Au(110)–single-layer GeSe interface / ML-r²SCAN+rVV10 / energy per unit area to separate the interface into unrelaxed slabs: 1.1 J/m^2
Sb(01-12)–single-layer MoS₂ interface / ML-r²SCAN+rVV10 / energy per unit area to separate the interface into unrelaxed slabs: 0.4 J/m^2
ZrSiS–single-layer SnS interface / ML-r²SCAN+rVV10 / energy per unit area to separate the interface into unrelaxed slabs: 0.4 J/m^2
Re(0001)–single-layer HfS₂ interface / ML-r²SCAN+rVV10 / energy per unit area to separate the interface into unrelaxed slabs: 1.4 J/m^2
Al(100)–single-layer α-In₂Se₃ (octahedral In down) interface / ML-r²SCAN+rVV10 / energy per unit area to separate the interface into unrelaxed slabs: 4.0 J/m^2
Rh(111)–single-layer GeS interface / ML-r²SCAN+rVV10 / energy per unit area to separate the interface into unrelaxed slabs: 2.5 J/m^2
NbN(100)–single-layer MoSe₂ interface / ML-r²SCAN+rVV10 / energy per unit area to separate the interface into unrelaxed slabs: 1.1 J/m^2
Ni(100)–single-layer α-In₂Se₃ (tetrahedral In down) interface / ML-r²SCAN+rVV10 / energy per unit area to separate the interface into unrelaxed slabs: 3.6 J/m^2
monolayer antimonene on Nb(110) / ML-r²SCAN+rVV10 / energy per unit area to separate the interface into unrelaxed slabs: 1.8 J/m^2
Td-WTe₂–single-layer SnS interface / ML-r²SCAN+rVV10 / energy per unit area to separate the interface into unrelaxed slabs: 0.3 J/m^2
Cr(110)–single-layer PtSe₂ interface / ML-r²SCAN+rVV10 / energy per unit area to separate the interface into unrelaxed slabs: 2.2 J/m^2
RhTe₂–single-layer MoS₂ interface / ML-r²SCAN+rVV10 / energy per unit area to separate the interface into unrelaxed slabs: 0.3 J/m^2